Machine-learning estimates, not calculations

β-Ga2O3 in C2/m, C on O's site next to interstitial F by ML-predicted DFT-HSE06 => association energy for Fermi level at the conduction band minimum (energy released on pairing) -0.1 eV
wurtzite GaN in P63mc, Mg on Ga's site next to a vacancy of Ga by ML-predicted DFT-HSE06 => association energy for (Mg_Ga–V_Ga)^{-2} formed from Mg_Ga^{-1} + V_Ga^{-1} (energy released on pairing) -0.31 eV
corundum (Al2O3), Ge-for-Al substitution paired with a Sn-for-Al substitution by surrogate DFT-HSE06 => association energy for (Ge_Al–Sn_Al)^{-2} formed from Ge_Al^{-1} + Sn_Al^{-1} (energy released on pairing) 0.09 eV
wurtzite AlN in P6_3mc, #186, Be-for-Al substitution paired with a Sc-for-Al substitution by ML-DFT-HSE06 => association energy for (Be_Al–Sc_Al)^{-1} formed from Be_Al^{-1} + Sc_Al^{0} (energy released on pairing) 0.1 eV
monoclinic ZrO2 in P2_1/c, #14, Mo-for-Zr substitution paired with a W-for-Zr substitution by surrogate DFT-HSE06 (remark: shallow levels aren't counted) => (+2/+1) thermodynamic transition level above the valence band edge 3.13 eV
4H-SiC in P63mc, Ni on C's site next to interstitial Be by estimated DFT-HSE06 => association energy for (Ni_C–Be_i)^{+1} formed from Ni_C^{-1} + Be_i^{+2} (energy released on pairing) 2.27 eV
ferroelectric orthorhombic HfO2, Si-for-Hf substitution paired with a Li interstitial defect by surrogate DFT-HSE06 => association energy for (Si_Hf–Li_i)^{+2} formed from Si_Hf^{+1} + Li_i^{+1} (energy released on pairing) 0.62 eV